Surrogate-model predictions for known or invented materials.

ML-r²SCAN run on Cs₆K₂Pu₃Mg₄NpO₂₄ in Pna2₁, #33 finished: crystallographic density D_x = 5.71 g/cm3
ML-r²SCAN run on CaB₂S₄ in Cc, #9 finished: maximum longitudinal piezoelectric strain constant = 20.1 pC/N